Rough figures, taken from calculations and perturbed at random.

The approximate HSE06 + spin-orbit coupling value of the shift of the electron barrier for substitutional Se on the Si site (site 4, 4 Ti and 2 Ge neighbors) in the amorphous Ti0.50(Si,Ge)0.50 contact film on Si0.5Ge0.5 (sample 14) is about 0.02 eV.
For a system consisting of Ga for Si in plane 3 (site 1, with 2 Ge and 2 Si as neighbours) at a contact of amorphous Ti0.50(Si,Ge)0.50 on Si0.5Ge0.5, wide sample 1, the approximate HSE06 (VASP, unrelaxed) shift of the electron barrier is about 0.34 eV.
System: an amorphous Ti0.33(Si,Ge)0.67 contact on Si0.5Ge0.5 (sample 2) with the Ge atom at site 4 of layer 1 (coordinated to 2 Ti, 2 Ge and 1 Si) replaced by C; functional: approximate r2SCAN (VASP, relaxed); shift of the electron barrier: -0.19 eV.
Modelling substitutional Sn on Si site 4 (1 Ti and 4 Si neighbors) in layer 2 of the a-Ti0.50Si0.50/Si interface (sample 15) with approximate HSE06 + spin-orbit coupling, one finds that the shift of the electron barrier is -0.10 eV.
